Calculated results with some random noise added

According to approximate HSE, C at the O position in orthorhombic HfO2 (Pca21, No. 29) has a transition level ε(2+/3+) measured from the VBM of 3.26 eV.
According to approximate HSE, Al on Si's site next to interstitial C in 4H-SiC (P63mc) has a transition level ε(2−/−) measured from the VBM of 3.04 eV.